{"formula": "NiB/4H-SiC(0001)", "xc": "ML-r2SCAN meta-GGA", "specific interface energy γi [J m⁻²]": 1.46}
{"formula": "Fe2TiSi", "sg": "Fm-3m", "case": "Zr on Si's site", "xc": "ML-r²SCAN with HSE06 band edges", "remark": "further charges may be stable", "(1-/0) CTL above the VBM [eV]": 0.72}
{"formula": "I-4 ZnAl2Te4(100) on R-3m NaYS2(10-14)", "xc": "ML-r²SCAN+rVV10", "remark": "this method failed a lab check", "separation work [J m⁻²]": 0.16}
{"formula": "MgZn₂S₃", "sg": "No. 44", "case": "zinc-site thallium, under the most favorable growth conditions for the defect", "xc": "ML-r²SCAN with HSE06 band edges", "remark": "further charges may be stable", "formation energy for EF in the middle of the band gap [eV]": 0.88}
{"formula": "AgV₂Se₄", "sg": "No. 156", "case": "V/Ag site exchange, charge: 0", "xc": "ML-r2SCAN meta-GGA", "formation energy of a pair of neighbouring anti-site defects [eV]": 1.49}
{"formula": "MgGa₂O₂S₂", "sg": "No. 74", "xc": "ML-HSE06 hybrid DFT", "optical dielectric constant": 4.67}
{"formula": "Ba₁₀As₂Se₇", "sg": "No. 14", "xc": "ML-r2SCAN meta-GGA", "shear modulus [GPa]": 18.2}
{"formula": "Ba4SnN4", "sg": "P-1", "xc": "ML-r2SCAN meta-GGA", "ion-clamped dielectric constant (r²SCAN)": 6.96}
{"formula": "C₁₀H₉BrRu", "sg": "No. 11", "xc": "ML-r²SCAN+rVV10", "electron effective mass [mₑ]": 3.9}
{"formula": "Sr2Cu2GePbO8", "sg": "P321", "case": "N on O's site", "xc": "ML-HSE06 hybrid DFT", "remark": "further charges may be stable", "(0/1+) CTL above the VBM [eV]": 0.78}
{"formula": "YP", "sg": "No. 194", "xc": "ML-HSE06 hybrid DFT", "predicted E_gap [eV]": 0.00}
{"formula": "Li₂MgBr₄", "sg": "No. 139", "xc": "ML-HSE06 hybrid DFT", "predicted E_gap [eV]": 5.36}